## SiO2/HfO2 (amorphous, oxide dipole layer with Eu/Ca = 75/25)
ML-r2SCAN meta-GGA results
remark: a learned potential made the glass; this method failed a lab check; the HfO2 is largely crystalline
threshold shift: -0.537 V

## NaTbSe2 (space group Fd-3m)
ML-HSE06 hybrid DFT results
remark: 4f levels left out
predicted band gap: 2.52 eV